Predictions of a model fitted to DFT for known or invented materials (not calculations):

According to ML-r2SCAN+rVV10 with HSE06 band edges, sulfur on the indium site (S_In) in NaInS₂ (I4̄2d) (remark: further charges may be stable) has a (0/-) defect level below the bottom of the conduction band of 1.50 eV.
According to ML-HSE06, selenium on the indium site (Se_In) in Be₄Cd₂In₆Te₆Se₉ (R3) (remark: further charges may be stable) has a (0/-) defect level below the bottom of the conduction band of 1.02 eV.
At the ML-r2SCAN+rVV10 with HSE06 band edges level, substitutional silicon (Si_P) in P (Cmce) (remark: further charges may be stable) shows a (0/-) defect level below the bottom of the conduction band of 0.34 eV.
According to ML-r2SCAN with HSE06 band edges, an oxygen interstitial (Oᵢ) in Si₃B₃O₉N (P2) (remark: further charges may be stable) has a (0/-) defect level below the bottom of the conduction band of 4.08 eV.
At the ML-HSE06 level, carbon replacing germanium (C_Ge) in GeS₂ (P4₂/nmc) (remark: further charges may be stable) shows a (0/-) defect level below the bottom of the conduction band of 0.45 eV.
According to ML-r2SCAN+rVV10 with HSE06 band edges, W on Sb's site in InAlSb2 (P-4m2) (remark: further charges may be stable) has a (0/-) defect level below the bottom of the conduction band of 0.96 eV.
At the ML-r2SCAN with HSE06 band edges level, nitrogen replacing oxygen (N_O) in BAsO₄ (P3₁21) (remark: further charges may be stable) shows a (0/-) defect level below the bottom of the conduction band of 3.25 eV.
At the ML-DD-RSH-CAM level, Se on Ba's site in Ba2ZrSe4 (I4/mmm) (remark: further charges may be stable) shows a (0/-) defect level below the bottom of the conduction band of 0.31 eV.
At the ML-r2SCAN with HSE06 band edges level, tungsten replacing tantalum (W_Ta) in M-LiTa₃O₈ (remark: further charges may be stable) shows a (0/-) defect level below the bottom of the conduction band of 0.81 eV.
According to ML-r2SCAN with HSE06 band edges, yttrium replacing bismuth (Y_Bi) in Bi₄V₂O₁₁ (P1̄) (remark: further charges may be stable) has a (0/-) defect level below the bottom of the conduction band of 0.37 eV.
At the ML-r2SCAN+rVV10 with HSE06 band edges level, nitrogen replacing sulfur (N_S) in Zn₄TeS₃ (P3m1) (remark: further charges may be stable) shows a (0/-) defect level below the bottom of the conduction band of 1.53 eV.
At the ML-HSE06 level, niobium replacing hafnium (Nb_Hf) in HfS₂ (P3̄m1) (remark: further charges may be stable) shows a (0/-) defect level below the bottom of the conduction band of 0.37 eV.
At the ML-HSE06 level, carbon replacing nitrogen (C_N) in Li₃CaLuSiN₄ (P2₁/m) (remark: further charges may be stable) shows a (0/-) defect level below the bottom of the conduction band of 2.20 eV.
At the ML-r2SCAN+rVV10 with HSE06 band edges level, a zinc monovacancy (V_Zn) in ZnGaTe₂ (I4̄2d) (remark: further charges may be stable) shows a (0/-) defect level below the bottom of the conduction band of 1.29 eV.
At the ML-HSE06 level, Sb on S's site in Ag2BeGeS4 (I-4) (remark: further charges may be stable) shows a (0/-) defect level below the bottom of the conduction band of 1.13 eV.
At the ML-HSE06 level, P on Y's site in YPO4 (Pbcn) (remark: further charges may be stable) shows a (0/-) defect level below the bottom of the conduction band of 2.03 eV.
According to ML-r2SCAN with HSE06 band edges, a silicon monovacancy (V_Si) in Cu₂HgSiSe₂S₂ (Fmm2) (remark: further charges may be stable) has a (0/-) defect level below the bottom of the conduction band of 0.34 eV.
According to ML-r2SCAN with HSE06 band edges, a magnesium monovacancy (V_Mg) in Mg₃AlTe₄ (C2) (remark: further charges may be stable) has a (0/-) defect level below the bottom of the conduction band of 1.59 eV.
At the ML-HSE06 level, nitrogen replacing oxygen (N_O) in Ba₈In₈O₁₉ (Cm) (remark: further charges may be stable) shows a (0/-) defect level below the bottom of the conduction band of 1.17 eV.
According to ML-r2SCAN with HSE06 band edges, aluminum replacing silicon (Al_Si) in BeSiAs₂ (I4̄2d) (remark: further charges may be stable) has a (0/-) defect level below the bottom of the conduction band of 1.58 eV.
According to ML-HSE06, a silicon monovacancy (V_Si) in SiTe₂Se₂ (P3) (remark: further charges may be stable) has a (0/-) defect level below the bottom of the conduction band of 0.81 eV.
According to ML-r2SCAN+rVV10 with HSE06 band edges, magnesium replacing gallium (Mg_Ga) in Cu₂GaAlTe₄ (I4̄) (remark: further charges may be stable) has a (0/-) defect level below the bottom of the conduction band of 1.58 eV.
According to ML-HSE06, a Fe-for-Nd substitution in Nd3 O24 Rb3 Se2 Te4 (Pbcn, No. 60) (remark: further charges may be stable; 4f levels left out) has a (0/-) defect level below the bottom of the conduction band of 2.07 eV.
According to ML-r2SCAN with HSE06 band edges, silicon replacing boron (Si_B) in Sr₂BN₂F (Pnma) (remark: further charges may be stable) has a (0/-) defect level below the bottom of the conduction band of 1.79 eV.